Q: What does ML-r2SCAN give for LaZrIr₂Al in I4̄m2?
A: The reflectance (dip in reflectance) is 44.3 %.

Task: estimate the ML-r2SCAN result for Cr₆CoPd in P4/mmm.
Answer: interband ε2 (2 eV) 24.5

Task: estimate the ML-r2SCAN result for BaSr₂HfRh in P4/mmm.
Answer: reflectance (dip in reflectance) 44.5 %

Q: What does ML-r²SCAN+U give for Li₃Ni₂VO₆ in C2/m?
A: The elastic constant (C11) is 288 GPa.

Task: estimate the ML-r²SCAN+rVV10 with HSE06 band edges result for Im-3m Mo(110) on Fddd RuGa2(111) (remark: this method failed a lab check).
Answer: hole barrier -0.19 eV

Q: What does ML-r2SCAN give for AgTlReF₆ in P3̄1c?
A: The distance to the next conduction band of its spin is 0.12 eV.

Task: estimate the ML-r²SCAN+rVV10 result for ZnAu2SnSeS3 in Pnma.
Answer: vibrational free energy (298 K) -34 meV/atom

Task: estimate the ML-r2SCAN result for Y₅ScPd₆ in Immm.
Answer: plasmonic quality −ε1/ε2 at 633 nm 0.70